Estimated by a model fitted to DFT

formula  symmetry  case  theory  remark  result
wurtzite GaN  P63mc  In on Ga's site next to interstitial Cl  ML-estimated HSE06 hybrid DFT  shallow levels aren't counted  transition level above valence band (+1/0) 2.3 eV
bixbyite Y2O3  -  Ni on the Y site neighboring a Fe interstitial (Ni_Y–Fe_i)  estimated HSE06 hybrid DFT  shallow levels aren't counted  transition level above valence band (+3/+2) 0.69 eV
ferroelectric orthorhombic HfO2  -  Ca on the Hf site neighboring Ta on the Hf site (Ca_Hf–Ta_Hf)  estimated HSE06 hybrid DFT  shallow levels aren't counted  transition level above valence band (-6/-7) 5.97 eV
monoclinic ZrO2  P21/c  Al on Zr's site next to Cd on Zr's site  ML-estimated HSE06 hybrid DFT  shallow levels aren't counted  transition level above valence band (0/-1) 0.97 eV
2H-AlN  -  N vacancy defect neighboring a Li interstitial (Vac_N–Li_i)  surrogate HSE06 hybrid DFT  shallow levels aren't counted  transition level above valence band (-1/-2) 5.51 eV
quartz (SiO2)  P3221  P on the Si site neighboring a Li interstitial (P_Si–Li_i)  estimated HSE06 hybrid DFT  shallow levels aren't counted  transition level above valence band (0/-2) 7.59 eV
bixbyite In2O3  Ia-3  Ca on In's site next to interstitial Mn  ML-HSE06 hybrid DFT  shallow levels aren't counted  transition level above valence band (+2/+1) 1.78 eV
zircon (ZrSiO4)  -  W on the Si site neighboring a Li interstitial (W_Si–Li_i)  ML-HSE06 hybrid DFT  shallow levels aren't counted  transition level above valence band (-1/-2) 6.22 eV
α-Al2O3  -  Mn interstitial neighboring a native O interstitial (Mn_i–O_i)  ML-predicted HSE06 hybrid DFT  shallow levels aren't counted  transition level above valence band (0/-1) 4.59 eV
zinc-blende SiGe  -  As on the Si site neighboring Ca on the Si site (As_Si–Ca_Si), atomically ordered alloy  ML-HSE06 hybrid DFT  shallow levels aren't counted  transition level above valence band (0/-1) 0.31 eV
diamond cubic Si  Fd-3m  substitutional Al neighboring a single vacancy (Al_Si–Vac_Si)  estimated HSE06 hybrid DFT  shallow levels aren't counted  transition level above valence band (+1/0) 0.21 eV
C  Fd-3m  Mn on C's site next to Zn on C's site  surrogate HSE06 hybrid DFT  shallow levels aren't counted  transition level above valence band (+2/+1) 0.34 eV
sphalerite (ZnS)  -  Al on the Zn site neighboring Ta on the Zn site (Al_Zn–Ta_Zn)  ML-predicted HSE06 hybrid DFT  shallow levels aren't counted  transition level above valence band (+2/+1) 2.46 eV
rutile SnO2  P42/mnm  Ca on the Sn site neighboring Ga on the Sn site (Ca_Sn–Ga_Sn)  ML-HSE06 hybrid DFT  shallow levels aren't counted  transition level above valence band (-2/-3) 2.06 eV
cubic GaAs  -  In on the Ga site neighboring a F interstitial (In_Ga–F_i)  estimated HSE06 hybrid DFT  shallow levels aren't counted  transition level above valence band (+1/-1) 0.17 eV
4H-SiC  -  C vacancy defect neighboring a Fe interstitial (Vac_C–Fe_i)  estimated HSE06 hybrid DFT  shallow levels aren't counted  transition level above valence band (+2/+1) 0.94 eV
molybdenite (MoS2)  P63/mmc  Be on the Mo site neighboring Mg on the Mo site (Be_Mo–Mg_Mo)  estimated HSE06 hybrid DFT  shallow levels aren't counted  transition level above valence band (-2/-3) 1.03 eV
cubic GaSb  -  Cu on the Ga site neighboring a Ga vacancy defect (Cu_Ga–Vac_Ga)  estimated HSE06 hybrid DFT  shallow levels aren't counted  transition level above valence band (0/-1) 0.09 eV
beta-Si3N4  P63/m  La on the Si site neighboring Se on the N site (La_Si–Se_N)  ML-predicted HSE06 hybrid DFT  shallow levels aren't counted  transition level above valence band (0/-2) 5.1 eV
2H-WSe2  -  N on the Se site neighboring P on the W site (N_Se–P_W)  surrogate HSE06 hybrid DFT  shallow levels aren't counted  transition level above valence band (-1/-2) 0.89 eV
wurtzite ZnO  P63mc  F on the O site neighboring a Ni interstitial (F_O–Ni_i)  ML-HSE06 hybrid DFT  shallow levels aren't counted  transition level above valence band (+2/+1) 1.58 eV
alpha-SnO  P4/nmm  K on Sn's site next to Zr on Sn's site  ML-predicted HSE06 hybrid DFT  shallow levels aren't counted  transition level above valence band (0/-1) 0.14 eV
rhombohedral perovskite LaAlO3  -  Hf on the Al site neighboring Se on the O site (Hf_Al–Se_O)  ML-predicted HSE06 hybrid DFT  shallow levels aren't counted  transition level above valence band (+3/+1) 1.23 eV
HfSiO4  I41/amd  Ge on the Hf site neighboring Y on the Hf site (Ge_Hf–Y_Hf)  ML-estimated HSE06 hybrid DFT  shallow levels aren't counted  transition level above valence band (0/-1) 0.7 eV